Surrogate-model predictions

Within estimated r²SCAN, Y migration by the vacancy mechanism in TiN (Fm-3m) (rock-salt, on N's site, paired with a vacancy of N) is found to have a migration barrier of 3.7 eV.
Within ML-predicted HSE, a complex of a substitutional N impurity at the Si site and a substitutional S impurity at the C site (N_Si–S_C) in 3C-carborundum is found to have an Eb (positive = bound) for Fermi level at the valence band maximum of -0.65 eV.
Migration of the W interstitial in tetragonal strontium titanium trioxide (net charge +4) was studied in ML-predicted r²SCAN, where its migration barrier equals 2.74 eV.
Within ML-HSE, W on Zn's site next to interstitial Cr in ZnTe (F-43m) (remark: shallow levels aren't counted) is found to have a (0/-) CTL below the CBM of 0.29 eV.
Within ML-predicted HSE, a complex of a substitutional As impurity and Co in an interstitial position (As_C–Co_i) in diamond (carbon) is found to have an Eb (positive = bound) for As_C• + Co_i• -> (As_C-Co_i)•• of -1.46 eV.
Within ML-predicted HSE, a complex of a substitutional Fe impurity at the Si site and Na in an interstitial position (Fe_Si–Na_i) in beta-trisilicon tetranitride (remark: shallow levels aren't counted) is found to have a (0/-) CTL above the VBM of 3.01 eV.
Within ML-estimated HSE, a complex of a substitutional Ba impurity at the Mo site and a substitutional Ti impurity at the Mo site (Ba_Mo–Ti_Mo) in 2H-moly disulfide (P6_3/mmc, No. 194) is found to have an Eb (positive = bound) for Ba_Mo× + Ti_Mo′ -> (Ba_Mo-Ti_Mo)′ of 1.01 eV.
Within ML-HSE, B on Ge's site next to interstitial Cu in diamond-cubic Ge (Fd-3m) is found to have an Eb (positive = bound) for Fermi level in the middle of the gap of 0.39 eV.
A complex of a substitutional In impurity at the Ge site and a substitutional P impurity at the O site (In_Ge–P_O) in quartz-type germanium(IV) oxide was studied in ML-estimated HSE, where its Eb (positive = bound) for In_Ge′ + P_O′ -> (In_Ge-P_O)′′ equals -0.53 eV.
Within ML-estimated HSE, a complex of a substitutional P impurity at the Mg site and a substitutional Sc impurity at the Mg site (P_Mg–Sc_Mg) in magnesium monoxide (Fm-3m, No. 225) is found to have an Eb (positive = bound) for Fermi level at the conduction band minimum of 1.91 eV.
Within ML-predicted r²SCAN, migration of the Sb interstitial in rhombohedral lanthanum aluminium oxide (net charge +5) is found to have a migration barrier of 2.86 eV.
Interstitial C next to interstitial Na in beta-Ga2O3 (C2/m) was studied in ML-HSE, where its Eb (positive = bound) for C_i• + Na_i• -> (C_i-Na_i)•• equals -0.24 eV.
A complex of a substitutional S impurity at the N site and a Ga vacancy (S_N–V_Ga) in wurtzite gallium mononitride (P6_3mc, No. 186) was studied in ML-predicted HSE (remark: shallow levels aren't counted), where its (+/0) CTL above the VBM equals 1.01 eV.
Ge on In's site next to interstitial Cl in zinc-blende InP (F-43m) was studied in ML-predicted HSE, where its Eb (positive = bound) for Ge_In• + Cl_i′ -> (Ge_In-Cl_i)× equals 0.58 eV.
Within surrogate r²SCAN, migration of the Br interstitial in hexagonal lanthanum sesquioxide (singly positive) is found to have a migration barrier of 1.14 eV.
Within ML-estimated HSE, a complex of a substitutional C impurity at the As site and a substitutional Na impurity at the Ga site (C_As–Na_Ga) in CuAu-I ordered In0.5Ga0.5As (ordered alloy) (remark: shallow levels aren't counted) is found to have a (-/2-) CTL above the VBM of 0.4 eV.
Within surrogate HSE, a complex of a substitutional Be impurity at the Hf site and a substitutional Se impurity at the O site (Be_Hf–Se_O) in ferroelectric orthorhombic hafnium(IV) oxide is found to have an Eb (positive = bound) for neutral defects of 3.78 eV.
A complex of a substitutional F impurity at the O site and Mn in an interstitial position (F_O–Mn_i) in θ-aluminum(III) oxide was studied in ML-estimated HSE, where its Eb (positive = bound) for F_O• + Mn_i• -> (F_O-Mn_i)•• equals -0.48 eV.
Within estimated HSE, a complex of a substitutional F impurity at the Si site and H in an interstitial position (F_Si–H_i) in zinc-blende Si0.5Ge0.5 (F-43m, No. 216) (ordered alloy) (remark: shallow levels aren't counted) is found to have a (0/-) CTL below the CBM of 0.13 eV.
A complex of a substitutional Ge impurity at the Si site and a substitutional Ta impurity at the Si site (Ge_Si–Ta_Si) in zirconium(IV) silicate (I4_1/amd, No. 141) was studied in estimated HSE, where its Eb (positive = bound) for Ge_Si× + Ta_Si′ -> (Ge_Si-Ta_Si)′ equals 0.37 eV.
Migration of the Mo interstitial in bixbyite diindium trioxide (net charge +6) was studied in ML-predicted HSE, where its migration barrier equals 1.71 eV.
As on N's site next to Li on Al's site in wurtzite AlN (P63mc) was studied in estimated HSE, where its Eb (positive = bound) for neutral defects equals 2.94 eV.
Within ML-estimated HSE, interstitial Mn next to interstitial Na in InGaZnO4 (P2/m) (an ordered alloy) (remark: shallow levels aren't counted) is found to have a (4+/3+) CTL above the VBM of 0.66 eV.
Within ML-estimated r²SCAN, migration of the P interstitial in cuprite red copper oxide (singly positive) is found to have a migration barrier of 0.86 eV.
Within ML-HSE, a complex of a substitutional Zn impurity and Fe in an interstitial position (Zn_Si–Fe_i) in diamond cubic elemental silicon (Fd-3m, No. 227) is found to have an Eb (positive = bound) for Zn_Si′′ + Fe_i• -> (Zn_Si-Fe_i)′ of 1.3 eV.
Diffusion of O-site I via O vacancies in α-quartz silicon(IV) oxide (singly negative) was studied in estimated r²SCAN, where its migration barrier equals 4.88 eV.
Within estimated HSE, a complex of a substitutional Ca impurity at the Zr site and a Hf antisite on the Zr site (Ca_Zr–Hf_Zr) in ordered Hf0.5Zr0.5O2 (Pc, No. 7) (ordered alloy) is found to have an Eb (positive = bound) for neutral defects of 0.11 eV.
Within surrogate HSE, a complex of a substitutional Ag impurity at the B site and a substitutional Li impurity at the B site (Ag_B–Li_B) in cubic boron monoarsenide (F-43m, No. 216) (remark: shallow levels aren't counted) is found to have a (-/2-) CTL above the VBM of 1.07 eV.
Within ML-HSE, a complex of a substitutional Ta impurity at the Si site and a substitutional Ti impurity at the Hf site (Ta_Si–Ti_Hf) in hafnon (hafnium(IV) silicate) is found to have an Eb (positive = bound) for Fermi level in the middle of the gap of 0.61 eV.
Within surrogate r²SCAN, W migration by the interstitial mechanism in ZrO2 (P42/nmc) (tetragonal, charge +6) is found to have a migration barrier of 3.2 eV.
Diffusion of Ga-site Nb via Ga vacancies in zinc-blende gallium monophosphide (singly negative) was studied in ML-r²SCAN, where its migration barrier equals 2.2 eV.
A complex of a substitutional Si impurity at the Zn site and K in an interstitial position (Si_Zn–K_i) in cubic zinc monoselenide was studied in estimated HSE (remark: shallow levels aren't counted), where its (3+/+) CTL above the VBM equals 1.52 eV.